Estimated by a model fitted to DFT

Formula; System; Method; Reaction energy gain for Sc_Hf(-1) + Na_i(+1) → Sc_Hf–Na_i(0) [eV]
monoclinic HfO2; 1NN complex of Sc at a site normally held by Hf with an interstitial Na atom; surrogate HSE06; 0.53